Properties predicted by machine learning (not simulated directly)

Al$_{2}$MgO$_{4}$ (P2$_{1}$/c), Mg$_{\mathrm{i}}$ | ML-r2SCAN with HSE06 band edges (remark: further charges may be stable) | (+/0) defect level above the top of the valence band 6.00 eV
YZnFeSn (P-3m1) | ML-r2SCAN+rVV10 | modulus of rigidity (G) 40.1 GPa
melt-quenched amorphous Si$_{0.51}$La$_{0.39}$Ti$_{0.1}$O$_{0.902}$N$_{0.602}$ | ML-r²SCAN (remark: a learned potential made the glass) | predicted energy gap including band tails 2.49 eV
1L HfS$_{2}$ in contact with NiSi$_{2}$(110) | ML-r2SCAN+rVV10 with HSE06 band edges (remark: this method failed a lab check) | electron injection barrier 0.32 eV
amorphous Y49Si40Al11 oxide | ML-r2SCAN+rVV10 (remark: a learned potential made the glass) | ΔE$_{form}$ -3.46 eV atom⁻¹
melt-quenched amorphous 18.3Ga$_{2}$O$_{3}$-32SnO$_{2}$-29.6GeO$_{2}$-20.1WO$_{3}$ (mol%) | ML-r²SCAN (remark: a learned potential made the glass) | DC dielectric constant 10.5
CoBi2Rh (P4/mmm) | ML-r²SCAN | predicted energy gap 0.00 eV
YbLiS$_{2}$ (P4$_{3}$32) | ML-rev-vdW-DF2 | predicted energy gap 0.00 eV
Y2NiGa (P21/m), (012) surface | ML-r2SCAN+rVV10 | work function Φ 3.56 eV
melt-quenched amorphous 94ZrO$_{2}$-6TiO$_{2}$ (mol%) | ML-r2SCAN with HSE06's shift (remark: a learned potential made the glass; this method failed a lab check) | predicted E$_{Tauc}$ 4.70 eV
P in Co at 650 K | ML-r²SCAN | free energy of grain boundary segregation -0.86 eV
MgZrTa2InN3 (R-3m) | ML-r²SCAN | predicted energy gap 0.00 eV